compound, space group, case, method, remark, result
Si2Ge3B20As20C5, Cm, -, ML-r2SCAN+rVV10, -, bulk modulus K 149 GPa
(010)-oriented Zr2ScAl6Pt3 surface, C2/m, -, ML-r²SCAN, -, vacuum work function 4.07 eV
bilayer TaLi2Te3, -, -, ML-r2SCAN+rVV10, this method failed a lab check, reversible work of separation per unit interface area 0.304 J/m²
non-crystalline Ti16.7Zr9.1Y9.1O65.2, -, -, ML-r2SCAN+rVV10, a learned potential made the glass, formation energy -3.58 eV per atom
CaCuGe4O10, P4/ncc, at 300 K, ML-r²SCAN, -, κ_lat without phonon-isotope scattering 2.16 W/mK
(001)-oriented RhPt2Ga2 surface, I4/mmm, -, ML-RPBE, -, ΔE_H (RPBE) -0.25 eV
Rh, -, P at infinite dilution, ML-r²SCAN, -, E_sol relative to the pure solute element -0.63 eV
Sb, R-3m, Co at infinite dilution, ML-r2SCAN+rVV10, -, E_sol relative to the pure solute element 1.56 eV
Ta(110) on an YTaO4(010) substrate, -, -, ML-r2SCAN+rVV10, this method failed a lab check, interfacial cleavage energy 1.72 J/m²
amorphous Hf35Fe33Zr32 oxide, -, -, ML-r2SCAN+rVV10, a learned potential made the glass, formation energy -3.28 eV per atom
Sn6As2P2PdPt, C2/c, -, ML-GW (G0W0 from r2SCAN), -, estimated energy band gap 0.32 eV
H8C8S4N7, C2/c, antisite carbon on the nitrogen sublattice (C_{N}), ML-HSE, further charges may be stable, (0/+) level relative to the valence band maximum 0.33 eV